Estimated by a model fitted to DFT

ML-predicted HSE06 predicts that S on the O site paired with a K interstitial in monoclinic HfO2 (space group P21/c) has a pair binding energy at total charge +7 of -1.09 eV.
estimated HSE06 gives a nearest-neighbor pair of zinc on the aluminum site and beryllium replacing an aluminum atom in alpha-Al2O3 (space group R-3c) a complex binding energy for total charge +1 of 0.5 eV.
ML-HSE predicts that Se on Si's site next to interstitial vanadium (V, which isn't a vacancy) in diamond cubic Si (space group Fd-3m) has a complex binding energy (isolated defects minus complex) for neutral pair from neutral constituents of 1.23 eV.
estimated HSE06 gives one F atom in an interstitial position directly beside Mg at a site normally held by C in 4H-SiC (space group P63mc) a binding energy of the -1 complex of 1.7 eV.
ML-HSE06 gives a complex of La substituting for Zr and Mn substituting for Zr in monoclinic ZrO2 a charge-conserving binding energy for La_Zr(-1) + Mn_Zr(-2) → La_Zr–Mn_Zr(-3) of -0.17 eV.
ML-HSE06 gives Mg on Hf's site next to Si on O's site in HfZrO4 (space group Pc) (an ordered alloy) a fixed-charge binding energy (q = -4) of -0.61 eV.
ML-HSE06 gives Ge on In's site next to Se on P's site in zinc-blende InP a neutral binding energy of -0.37 eV.
ML-estimated HSE06 gives Mn substituting for Ga and Mg at a site normally held by Ga on neighbouring sites in zinc-blende GaP (space group F-43m) an association energy for Mg_Ga(-1) + Mn_Ga(0) → Mg_Ga–Mn_Ga(-1) of 0.14 eV.
estimated HSE06 predicts that a nearest-neighbor pair of substitutional Ti on the Ga sublattice and substitutional Mg on the Ga sublattice in wurtzite GaN has a binding energy when E_F lies at the conduction band's bottom of 0.26 eV.
ML-DFT-HSE06 predicts that an antimony substitutional on boron complexed with the vanadium interstitial in zinc-blende BN has a binding energy of the complex (Sb_B (q = 0) + vanadium_i (q = -1) -> (Sb_B–vanadium_i) (q = -1), energy cost of separating the pair) of 2.76 eV.
ML-predicted HSE06 predicts that interstitial F next to interstitial Ni in β-Ga2O3 has a E_B (neutral) of 2.67 eV.
surrogate HSE06 gives a complex of sulfur on the carbon site and an antimony atom occupying a carbon site in diamond (C) a fixed-charge binding energy (q = +3) of -3.34 eV.
ML-HSE06 predicts that Si at a N site next to Sn in place of one Si atom in beta-Si3N4 (space group P63/m) has a stabilization energy of the pair in Si_N(-1) + Sn_Si(-2) → Si_N–Sn_Si(-3) of 0.51 eV.
estimated HSE06 predicts that Ge on Y's site next to Mo on Y's site in cubic Y2O3 (space group Ia-3) has a pair binding energy (Ge_Y(-1) + Mo_Y(+1) → Ge_Y–Mo_Y(0)) of 0.75 eV.
ML-estimated HSE06 predicts that Si on the In sublattice immediately neighbouring one Ni atom in an interstitial position in bixbyite In2O3 has a fixed-charge binding energy (q = +2) of 0.21 eV.
ML-predicted HSE06 gives Ba on the Si sublattice and Ti substituting for Hf side by side in HfSiO4 (space group I41/amd) a binding energy (attraction positive) for Ba_Si(-2) + Ti_Hf(0) → Ba_Si–Ti_Hf(-2) of 1.1 eV.